Surrogate-model predictions

Q: What does surrogate HSE06 give for aluminum substituting for indium paired with selenium replacing an oxygen atom in bixbyite In2O3 (Ia-3)?
A: The binding energy (positive if they attract) (Al_In(0) + Se_O(+4) → Al_In–Se_O(+4)) is 1.15 eV.

Task: estimate the estimated HSE06 result for Si migration by the interstitial mechanism in HfO2 (P21/c) (monoclinic, charge +2).
Answer: energy barrier for diffusion (excluding formation) 2.77 eV